Approximate values: calculated results with some random noise added.

The approximate r²SCAN functional places the E(solute at interface) − E(solute in bulk AlN) for substitutional Sc on the Al or Ga site at the AlN/GaN(0001) heterointerface (2.85×10¹⁴ per cm²) at 0.1 eV.
If you need the E(solute at interface) − E(solute in bulk Si0.5Ge0.5) for Sb replacing Ge or Si at the interface between Si0.5Ge0.5 and the Si(001) substrate (1.69×10¹⁴ per cm²) (remark: the alloy is an ordered stand-in), approximate HSE06 gives 0.0 eV.
Approximate r²SCAN puts the interfacial segregation energy (Si bulk reference) for interstitial H at the Si/Si0.75Ge0.25(001) interface (1.66×10¹⁴ per cm²) (remark: the alloy is an ordered stand-in) at about 0.0 eV.
Density functional theory with approximate r²SCAN puts the E(solute at interface) − E(solute in bulk InP) for substitutional B on the Al or In site at the In0.5Al0.5As/InP(001) heterointerface (0.72×10¹⁴ per cm²) at -0.09 eV.
Estimated interfacial segregation energy (Ge bulk reference) for S in place of Ge or Si at the interface of Si0.5Ge0.5 on Ge(001) (1.55×10¹⁴ per cm²) (remark: the alloy is an ordered stand-in) (approximate HSE06): -0.23 eV.
Applied to S in place of As at the interface of In0.5Al0.5As on In0.5Ga0.5As(001) (1.44×10¹⁴ per cm²), approximate HSE06 gives the E(solute at interface) − E(solute in bulk In0.5Al0.5As) as 0.0 eV.
As for the Si0.5Ge0.5/Si(001) interface containing Li interstitials (1.69×10¹⁴ per cm²) (remark: the alloy is an ordered stand-in), the interfacial segregation energy (Si bulk reference) with approximate HSE06 comes out at about -0.03 eV.
Approximate HSE06 predicts the interfacial segregation energy (Ge bulk reference) for the Si0.5Ge0.5/Ge(001) interface containing O interstitials (1.55×10¹⁴ per cm²) (remark: the alloy is an ordered stand-in) to be -1.80 eV.
Approximate HSE06 E(solute at interface) − E(solute in bulk AlAs) for substitutional Ge on the Al or Ga site at the AlAs/GaAs(001) heterointerface (1.56×10¹⁴ per cm²): about 0.04 eV.
According to approximate r²SCAN, the interfacial segregation energy (Ge bulk reference) for the Si0.5Ge0.5/Ge(001) heterojunction with an interfacial Ge or Si atom replaced by Sn (0.78×10¹⁴ per cm²) (remark: the alloy is an ordered stand-in) equals about 0.0 eV.
If you need the E(solute at interface) − E(solute in bulk GaAs) for Te in place of As or P at the interface of In0.5Ga0.5P on GaAs(001) (0.78×10¹⁴ per cm²), approximate r²SCAN gives about -0.05 eV.
With the approximate r²SCAN functional, the interfacial segregation energy (Si bulk reference) for Se replacing Ge or Si at the interface between Si0.75Ge0.25 and the Si(001) substrate (1.69×10¹⁴ per cm²) (remark: the alloy is an ordered stand-in) works out to about -0.13 eV.
For Te in place of Ge or Si at the interface of Si0.5Ge0.5 on Si(110) (1.19×10¹⁴ per cm²) (remark: the alloy is an ordered stand-in), the E(solute at interface) − E(solute in bulk Si0.5Ge0.5) at the approximate r²SCAN level of theory is about 0.07 eV.
Approximate r²SCAN puts the E(solute at interface) − E(solute in bulk Si0.5Ge0.5) for the Si0.5Ge0.5/Si(001) interface containing F interstitials (1.69×10¹⁴ per cm²) (remark: the alloy is an ordered stand-in) at 0.13 eV.
